A Li vacancy defect ($\mathrm{v_{Li}}$) in chalcopyrite LiGaSe$_2$ was studied in ML-HSE06 (remark: further charges may be stable), where its (-1/0) level's depth below the conduction band minimum equals 2.67 eV.